Machine-learning estimates, not calculations

| Crystal | Symmetry | Case | Functional | Result |
|---|---|---|---|---|
| monoclinic ZrO2 | P21/c | first-neighbour pair formed by one Ti atom in place of a host Zr atom and Si occupying one O site | estimated HSE06 | binding energy (positive if they attract) (Fermi level at mid-gap) 1.35 eV |
| α-quartz SiO2 | - | complex of the Ca-on-Si substitution and a single C atom replacing O at nearest-neighbour separation | surrogate HSE06 | defect-pair binding energy for C_O(-1) + Ca_Si(-2) → C_O–Ca_Si(-3) -1.5 eV |